Estimated by a model fitted to DFT

formula	functional	remark	work per unit area to separate the interface into two free surfaces [J m-2]
wurtz-stannite Cu2HgSiS4(110) with a tetragonal WSi2(001) overlayer	surrogate r²SCAN+rVV10	this method failed a lab check: work of separation	1.28
Heusler Co2FeGa(100) with a hexagonal Ti(10-10) overlayer	surrogate r²SCAN+rVV10	-	4.82
tetragonal BaAu2O4(110) with an α-V2C(010) overlayer	surrogate r²SCAN+rVV10	this method failed a lab check: work of separation	4.27
cubic BaTe(100) with a NaCl-type ThGe(100) overlayer	surrogate r²SCAN+rVV10	this method failed a lab check: work of separation	0.59